# Estimates from a network trained on simulations for materials that may not exist

compound  space group  system  functional  E_form [eV]
hexagonal CuNbSe2  P63/mmc, hexagonal  neutral Se-site vacancy (V(Se)), selenium-rich environment  ML-DFT (r2SCAN)  3.2
orthorhombic BaSb2Te4  Fdd2, orthorhombic  neutral Te-site vacancy (V(Te)), tellurium-rich environment  ML-r2SCAN+rVV10  1.2
tetragonal Sc4NbC5  I4/mmm, tetragonal  neutral C-site vacancy (V(C)), carbon-rich environment  ML-DFT (r2SCAN)  -0.3
monoclinic SiS2  C2, monoclinic  neutral S-site vacancy (V(S)), sulfur-rich environment  ML-r2SCAN+rVV10  2.3
triclinic CrBF6  P-1, triclinic  neutral Cr-site vacancy (V(Cr)), chromium-rich environment  ML-r2SCAN+U  12.9
triclinic KIn5Hf2(BO3)8  P-1, triclinic  neutral O-site vacancy (V(O)), oxygen-rich environment  ML-DFT (r2SCAN)  5.5
orthorhombic Ce3AlS6  Cmc21, orthorhombic  neutral Ce-site vacancy (V(Ce)), cerium-rich environment  ML-DFT (r2SCAN)  5.7
rhombohedral Mo3Pd3H  R-3, rhombohedral  neutral Mo-site vacancy (V(Mo)), molybdenum-rich environment  ML-r2SCAN+rVV10  1.9
monoclinic GeSb2O7  C2/c, monoclinic  neutral O-site vacancy (V(O)), oxygen-rich environment  ML-r2SCAN+rVV10  2.9
cubic YB12  Fm-3m, cubic  neutral Y-site vacancy (V(Y)), yttrium-rich environment  ML-DFT (r2SCAN)  5.9
cubic La6Ag13Ir4  Im-3m, cubic  neutral La-site vacancy (V(La)), lanthanum-rich environment  ML-DFT (r2SCAN)  3.2
rhombohedral Na4U3NpN8  R-3m, rhombohedral  neutral N-site vacancy (V(N)), nitrogen-rich environment  ML-DFT (r2SCAN)  3.0